tetragonal BaMgAlGe2 (I-4m2), neutral vacancy on the Mg sublattice (V_{Mg}), under magnesium-rich conditions; ML-DFT (r2SCAN); energy of formation: 0.95 eV
tetragonal MnGe2 (111) surface (P4/mbm); ML-RPBE; RPBE adsorption energy of C: 3.02 eV
cubic La2Os2O7 (Fd-3m), vacancy on the Os sublattice (V_{Os}); ML-r²SCAN with HSE06 band edges (remark: further charges may be stable); (+1/0) CTL above the VBM: 0.51 eV
cubic ZrCu2Ag (111) surface (Fm-3m); ML-DFT (r2SCAN); work function: 4.36 eV
Hg0.5Zn0.125Mg0.375S0.375Se0.5Te0.125–Ga0.5Al0.5Sb heterointerface, pseudomorphic on GaSb(001); ML-HSE06 + spin-orbit coupling (remark: this method failed a lab check); ΔEv (first layer relative to the second layer): -1.05 eV
a-Sc–In–Se (38 at.% Sc, 19 at.% In and 43 at.% Se); ML-r²SCAN+rVV10 (remark: a learned potential made the glass); elastic modulus: 51.7 GPa
monoclinic Sb10H10Br2 (P2_1); ML-r²SCAN+rVV10; hole mass: 1.14 m₀
MgCu2-type ZrW2(111) contact on monoclinic In6S7(001); ML-r²SCAN+rVV10 with HSE06 band edges (remark: this method failed a lab check); Ec − EF at the interface: 0.04 eV
MgGa2Se4 (I-4), (100) surface, from the bulk band edges; ML-DFT (r2SCAN); ionization energy: 6.98 eV
a-GaInTiOx (Ga:In:Ti = 45:29:26); ML-r²SCAN+rVV10 (remark: a learned potential made the glass); elastic modulus: 112 GPa
hexagonal BaO (P6_3/mmc), K atom occupying a Ba lattice site (K_{Ba}); ML-hybrid DFT (HSE06) (remark: further charges may be stable); (0/−1) CTL above the VBM: 0.24 eV
RhO2/AlGaSb2(001) metal-semiconductor junction; ML-r²SCAN with HSE06 band edges (remark: this method failed a lab check); Ec − EF at the interface: 0.90 eV
monoclinic Bi6Mo2TeO18 (Pc); ML-DFT (r2SCAN); bulk modulus K: 66 GPa
crystalline MoOs deposited on a-SiO2; ML-DFT (r2SCAN) (remark: a learned potential made the glass; this method failed a lab check); eWF: 4.42 eV
a-LaInSiOx (La:In:Si = 43:42:15); ML-r²SCAN+rVV10 (remark: a learned potential made the glass); density: 6.02 g/cm3
tetragonal Ba6LaZn15In4Co2 (I-4); ML-DFT (r2SCAN); bulk modulus K: 43.1 GPa
Mg in an hcp Co matrix (T = 700 K); ML-DFT (r2SCAN); grain-boundary segregation free energy ΔG_seg: -0.46 eV
BaBe2Si2O7 (Pmn21), In on Be's site, in the growth that favours it most; ML-r²SCAN with HSE06 band edges (remark: further charges may be stable); defect formation energy with EF halfway between the VBM and CBM: 1.69 eV
triclinic Se2O3F2 (P-1), native Se interstitial (Se_{i}); ML-hybrid DFT (HSE06) (remark: further charges may be stable); (0/−1) CTL above the VBM: 3.27 eV
a-Ga–Ge–Si–Te (24 at.% Ga, 17 at.% Ge, 28 at.% Si and 31 at.% Te); ML-hybrid DFT (HSE06) (remark: a learned potential made the glass); predicted energy gap excluding band tails: 1.64 eV
monoclinic K2HfSc4TiS10 (P2/m), vacancy on the K sublattice (V_{K}); ML-r²SCAN+rVV10 with HSE06 band edges (remark: further charges may be stable); (0/−1) CTL above the VBM: 0.26 eV
Cmcm NiB(010) on Fm-3m CaO(100); ML-r²SCAN+rVV10 (remark: this method failed a lab check); work of separation: 0.90 J/m²
Y3Co deposited on a-ZrO2; ML-DFT (r2SCAN) (remark: a learned potential made the glass; this method failed a lab check); eWF: 3.57 eV
cubic KZnF3(100)/orthorhombic perovskite GdGaO3(100) stack; ML-r²SCAN+rVV10 with HSE06 band edges (remark: 4f levels left out); ΔEv (film relative to the substrate): -1.52 eV
ML Bi2Se3/Zn(10-10) interface; ML-r²SCAN+rVV10 with HSE06 band edges (remark: this method failed a lab check); Ec − EF at the interface: -0.78 eV
monoclinic SrMo2Se2(As2Se7)2 (P2_1/c); ML-hybrid DFT (HSE06); electronic part of the relative permittivity (εel): 7.17
a-TeGeSiNbOx (Te:Ge:Si:Nb = 71:16:7:6); ML-r²SCAN+rVV10 (remark: a learned potential made the glass); elastic modulus: 50.4 GPa
orthorhombic Ba2Ta2Se7 (Cmc2_1); ML-r²SCAN+rVV10; bulk modulus K: 38.4 GPa
hexagonal SrCa2Ge6 (20-21) surface (P6/mmm); ML-DFT (r2SCAN); surface energy σ: 0.45 J/m²
tetragonal Tl8SeSBr4 (130) surface (I-4); ML-DFT (r2SCAN); ionization energy: 4.83 eV
Sb(0001) on MoC(10−10) (tungsten carbide structure); ML-r²SCAN+rVV10 (remark: this method failed a lab check); work of separation: 1.12 J/m²
rhombohedral CdZr(AsO4)2 (R3); ML-r²SCAN+rVV10; predicted VBM–CBM gap: 3.98 eV